formula, space group, theory, remark, highest zone-center phonon [cm⁻¹]
Sn2AsSe4, Cc, ML-r2SCAN+rVV10, without LO-TO splitting, 237
Cs2PtS2, Immm, ML-r2SCAN, without LO-TO splitting, 326
Ta2O3, R-3, ML-r2SCAN, without LO-TO splitting, 710
Ca4Hf9Th3Nb4N12, I4/mmm, ML-r2SCAN, without LO-TO splitting, 633